Surrogate-model predictions

* hexagonal Tb(0001)/monoclinic Co2Al9(001): surrogate r2SCAN+rVV10 W_sep 3.15 J/m²
* cubic BaZrO3(100)/cubic SiC2N4(100): surrogate r2SCAN+rVV10 W_sep 1.14 J/m²